Surrogate-model predictions

{"compound": "Pm-3m ScPt(111) on Pm-3m HoRh(100)", "method": "ML-predicted r²SCAN+rVV10", "ideal work of separation [J/m²]": 3.79}
{"compound": "Ag(111)/Er2O2Se(01-11) interface", "method": "ML-predicted r²SCAN+rVV10", "remark": "this method failed a lab check: work of separation", "ideal work of separation [J/m²]": 0.84}